Estimated by a model fitted to DFT

crystal, space group, case, functional, binding energy (positive if they attract) (between neutral defects) [eV]
2H-WSe₂, "P6₃/mmc, #194", Niᵢ–Si_{W} center, surrogate HSE06 hybrid DFT, 1.23